Neither calculated nor measured, every value below is a machine-learned model's estimate of what the named method would find. Some random noise has been added.

Q: What is the ML-HSE06 binding energy (positive if they attract) (between neutral defects) for bromine substituting for nitrogen paired with oxygen in an interstitial position in β-Si3N4 (P6_3/m, hexagonal)? A: 5.8 eV.
The ML-r2SCAN value of the segregation energy (energy change on moving the dopant from inside the semiconductor to its most stable interface site) for the S_i defect at the interface of Er5Si3 (Mn5Si3 type) on SiGe(100) (remark: an idealized interface) is -6.2 eV.
If you need the interfacial segregation energy for the Zr interstitial in the interfacial region of ditantalum silicide/SiGe(100) (remark: an idealized interface), ML-r2SCAN gives -3.3 eV.
Entry for the complex formed by interstitial Na and interstitial B (Na_i–B_i) in 2H-WSe2: ML-HSE06 binding energy of the complex (neutral defects, positive = bound) = 0.9 eV.
The ML-r2SCAN number for the interfacial segregation energy of substitutional P placed at the zirconium digermanide (C49)-on-SiGe(100) interface (remark: an idealized interface) is -0.2 eV.
Question: For the antimony–palladium complex (Sb<sub>Ga</sub>–Pd<sub>Ga</sub>) in zinc-blende GaAs, what is the binding energy E<sub>b</sub> for neutral pair from neutral constituents (positive = bound) in ML-HSE06? Answer: about 1.2 eV.
With ML-HSE06, the E_bind (energy cost of separating the pair) for neutral defects for a C–Br defect pair (C_i–Br_N) in wurtzite gallium(III) nitride (P6_3mc, #186) is 1.4 eV.
ML-r2SCAN+rVV10 interfacial work of separation for the gold(111)/O-ended PtCoO2(0001) (delafossite structure) interface with H at a coverage of 0.14 ML (remark: this method has passed no lab check, and failed one on pairs that react): about 1.1 J/m^2.
The interfacial segregation energy (energy at the preferred interface site, taking the semiconductor interior as zero) for the N interstitial at the silicon(100) face beneath a layer of ZrVSi (remark: an idealized interface), according to ML-r2SCAN, is about -1.8 eV.
The ML-HSE06 pairing energy (neutral defects, positive means attraction) for a defect pair of Mg-site Ag and O-site H in rock-salt MgO is 2.28 eV.
ML-HSE06 predicts the incremental interstitial binding energy for the complex formed when a single W interstitial joins a monovacancy with one As substituted in its first shell in diamond-cubic germanium (remark: all defects neutral) to be 3.4 eV.
The entry for a vacancy–boron defect pair (VCa–BCa) in fluorite CaF2 records the ML-HSE06 binding energy (positive if they attract) (between neutral defects) as 6.9 eV.
[ML-r2SCAN] The dopant segregation energy for an extra Sc atom between lattice sites at the junction of gadolinium monosilicide (FeB type) and silicon(110) (remark: an idealized interface) is -1.61 eV.
In the case of one Ag atom in an interstitial position at the interface of germanium(111) with an overlayer of Cr3Ge (remark: an idealized interface), the dopant segregation energy (positive if the dopant prefers the semiconductor interior to every interface site) from ML-r2SCAN is about -2.26 eV.
ML-HSE06 | the Br_O–Cl_O center in cassiterite (tin dioxide) | binding energy (neutral pair from neutral constituents, > 0 is attractive) | -0.3 eV
Question: For Mg occupying one Si site at the junction of a-Dy0.9Si0.1O1.55 and SiGe(100) (remark: an idealized interface; a learned potential made the glass), what is the interfacial segregation energy (energy at the preferred interface site, taking the semiconductor interior as zero) in ML-r2SCAN? Answer: -0.59 eV.
For the Sc3Si5/silicon(100) heterointerface hosting the Ga_Si substitutional defect (remark: an idealized interface), the interfacial dopant segregation energy at the ML-r2SCAN level of theory is -0.8 eV.
